formula  symmetry  method  result
Bi2 O11 Po4  C2/c, No. 15  ML-HSE06 hybrid DFT  ε_inf 5.69
Bi1 Ru1 S1  Pccn, No. 56  ML-r2SCAN meta-GGA  electronic dielectric permittivity ε_el (r2SCAN meta-GGA) 23.9